Estimates, from a fitted model

Table. ML-estimated volume per atom [Å^3].
HfMoAs, 16.79
CeAs₂, 23.5
AgAlH12C4, 10.16
monoclinic Gd₅O₁₁ (P2₁/m), 13.21
MgZr2O5, 12.48
monoclinic Dy₄V₅Si₄O₂₂ (C2/m), 11.39
Cd₃H₁₄Se₃N₂O₁₆, 10.72
Te₂As₂O₉, 13.94